At the ML-r²SCAN+rVV10 level, the interface between TiAl(101) and Zr-terminated CaZrO₃(010) (orthorhombic perovskite type) (remark: this method failed a lab check) shows a work of separation (WoS) of 1.70 J/m².
At the ML-r²SCAN+rVV10 level, the interface between Pt(001) and TiSi(001) (FeB type) (remark: this method failed a lab check) shows a work of separation (WoS) of 4.94 J/m².
At the ML-r²SCAN+rVV10 level, the interface between Al₃Sc(111) and MgAl₂O₄(001) (spinel type) (remark: this method failed a lab check) shows a work of separation (WoS) of 0.65 J/m².
At the ML-r²SCAN+rVV10 level, the interface between Re(0001) and Ta₃N₅(110) (pseudobrookite type) (remark: this method failed a lab check) shows a work of separation (WoS) of 2.32 J/m².
At the ML-r²SCAN+rVV10 level, the interface between Ta(110) and CoSi₂(110) (fluorite type) (remark: this method failed a lab check) shows a work of separation (WoS) of 4.74 J/m².
At the ML-r²SCAN+rVV10 level, the interface between Ag(111) and NbC(001) (rock salt type) (remark: this method failed a lab check) shows a work of separation (WoS) of 1.62 J/m².
According to ML-r²SCAN+rVV10, the interface between Sn(100) and TiSi₂(001) (C49 structure) (remark: this method failed a lab check) has a work of separation (WoS) of 1.51 J/m².
According to ML-r²SCAN+rVV10, the interface between Re(0001) and In₂O₃(110) (bixbyite structure) (remark: this method failed a lab check) has a work of separation (WoS) of 2.16 J/m².